ML estimates for known or invented materials (not first-principles results):

Calculations on RbReO₄ (rubidium perrhenate) (space group No. 107) with ML-hybrid DFT (HSE06) yield an εs of 4.64.

Calculations on SrBePO₄F (space group No. 14) with ML-DFT (r2SCAN) yield an εs of 7.6.

Calculations on NbSiO₄ (space group No. 141) with ML-r²SCAN and HSE06 yield an εs of 11.0.

Calculations on ZrCu₄Te₄ (space group No. 121) with ML-DFT (r2SCAN) yield an εs of 10.8.

With ML-hybrid DFT (HSE06), we obtain for ZnLa₂SiO₆ (space group No. 148) an εs of 29.5.

With ML-DFT (r2SCAN), we obtain for Bi2MnSe4 (space group C2/m) an εs of 46.2.

Calculations on Bi₂Rb₂TeS₃ (space group No. 166) with ML-r²SCAN and r²SCAN+rVV10 yield an εs of 45.5.

Calculations on C₁₂H₁₉Cl₃O₃Si₂ (space group No. 2) with ML-DFT (r2SCAN) yield an εs of 3.62.

With ML-r²SCAN+U, with HSE06's ε∞, we obtain for Ni₂CrO₅B ludwigite an εs of 8.4.

With ML-r²SCAN+U and HSE06, we obtain for CrCoAgF₆ (space group No. 163) an εs of 5.50.

With ML-r²SCAN+rVV10, we obtain for MnSi₃P₅ (space group No. 1) an εs of 22.3.

With ML-DFT (r2SCAN), we obtain for Li₈GeO₆ (space group No. 148) an εs of 9.9.

Calculations on KPbAs (space group Pnma) with ML-DFT (r2SCAN) yield an εs of 16.5.

Calculations on GaNaTe₂ (space group No. 36) with ML-HSEsol yield an εs of 11.1.

Calculations on HfSiTe₄ (space group No. 36) with ML-r²SCAN and r²SCAN+rVV10 yield an εs of 15.2.

With ML-DFT (r2SCAN), we obtain for Ca₂Ge₃O₈ (space group No. 12) an εs of 10.5.

Calculations on Ho3BiS6 (space group Ia-3) with ML-r²SCAN and r²SCAN+rVV10 yield an εs of 18.5.

With ML-DFT (r2SCAN), we obtain for Sr₁₂Sb₃As₅Pt₂O₁₀ (space group No. 2) an εs of 20.7.

With ML-hybrid DFT (HSE06), we obtain for PtSnO4 (space group P2/m) an εs of 11.6.

With ML-hybrid DFT (HSE06), we obtain for BeHfTa2O8 (space group P2) an εs of 25.5.

With ML-r²SCAN+U and HSE06, we obtain for Na2Ti3Cl8 (space group C2/m) an εs of 5.18.

Calculations on K₂Cu₂P₂O₇F₂ (space group No. 15) with ML-PBEsol+U yield an εs of 7.2.

With ML-DFT (r2SCAN), we obtain for Na3LiBe2H4F4 (space group Pc) an εs of 6.7.

With ML-DFT (r2SCAN), we obtain for V₂Sr₃S₈ (space group No. 166) an εs of 19.5.

With ML-r²SCAN and r²SCAN+rVV10, we obtain for Cs2ZnI4 (space group P21) an εs of 6.28.

Calculations on RhZnAgF₆ (space group No. 163) with ML-DFT (r2SCAN) yield an εs of 5.86.

Calculations on CuMnF6 (space group R-3) with ML-r²SCAN+U and HSE06 yield an εs of 6.36.

With ML-r²SCAN and PBEsol+U, we obtain for Al4In6Ga2PtO14 (space group P1) an εs of 15.2.

With ML-DFT (r2SCAN), we obtain for Ca₇AgGe₇PF₄₈ (space group No. 146) an εs of 5.37.

Calculations on Bi₃Y₃Li₄O₁₃ (space group No. 7) with ML-DFT (r2SCAN) yield an εs of 20.6.

With ML-r²SCAN+U and HSE06, we obtain for Ce3(PO4)4 (space group P1) an εs of 12.7.

Calculations on FeMgF₄ (space group No. 15) with ML-r²SCAN+U and HSE06 yield an εs of 6.8.